Properties predicted by machine learning for known or invented materials (not calculations):

compound; symmetry; functional; result
Cs2LiRh3F12; R-3m; ML-r²SCAN shifted to the HSE06 gap; n at 589 nm 1.74
Cr5ReTe4Pt6; P312; ML-r²SCAN; average interband contribution to Im(ε) in the 800–2500 nm range 29.5
RhIrZr4; P4/mmm; ML-r²SCAN; solar absorptance αs (opaque) 39.5 %
C12H11BrO4Te; P-1; ML-r²SCAN+rVV10 shifted to the HSE06 gap; Δn at 589 nm 0.42